compound	symmetry	functional	result
ordered CsHf0.5Ti1.5N3	No. 15	ML-r2SCAN meta-GGA	net spin moment 0.00 μB/atom
ScW2O7F	P212121	ML-r2SCAN meta-GGA	average sound velocity 3.5 km s⁻¹